Machine-learned estimates follow: all values approximate what the named method would give, and none is a calculation or measurement. Some random noise has been added.

The surrogate HSE06 functional places the E_bind (neutral defects, > 0 is attractive) for Bi on N's site next to interstitial Al in h-BN (P63/mmc) at about 0.71 eV.
This section concerns Rh(001)/Al2O3(0001) (corundum type) with 2.0 hydrogen atoms per square nanometre between film and substrate (remark: not checked against measurements), whose relaxed work of separation in surrogate r2SCAN is 1.13 J/m^2.
Entry for Pt-terminated delafossite-type PtCoO2(0001) coated with Rh(111), with 12.5 atoms of fluorine per square nanometre at the boundary (remark: not checked against measurements): surrogate r2SCAN relaxed film-substrate work of separation = about 2.0 J/m^2.
The surrogate r2SCAN value of the relaxed film-substrate work of separation for Rh(001) on B-terminated aluminium diboride-type NbB2(0001) with nitrogen impurities at 3.4e14 cm⁻² trapped beneath the film (remark: not checked against measurements) is about 3.1 J/m^2.
Surrogate HSE06 binding energy of the complex (neutral defects, positive = bound) for the Znᵢ-Oᵢ complex in bixbyite In₂O₃: 2.4 eV.
We consider a nearest-neighbor v_O–Mn_Hf pair in o-hafnium oxide (No. 29), for which the surrogate HSE06 binding energy (positive if bound) for neutral defects is 3.8 eV.
The work of separation that surrogate r2SCAN assigns to an overlayer of Ag(111) on rock salt-type VN(001) with 0.42 ML of hydrogen at the buried interface (remark: not checked against measurements) is about 0.7 J/m^2.
The surrogate r2SCAN number for the interfacial segregation energy (energy at the preferred interface site, taking the semiconductor interior as zero) of a single gold interstitial at the interface that Si(001) forms with a-Hf0.5Zr0.5O1.45N0.36 (remark: an idealized interface; a learned potential made the glass) is -1.06 eV.
For a defect pair of substitutional boron and boron at an interstitial site (B(Ge)–B(i)) in Ge, surrogate HSE06 gives the binding energy (neutral pair from neutral constituents, positive means attraction) as about 1.8 eV.
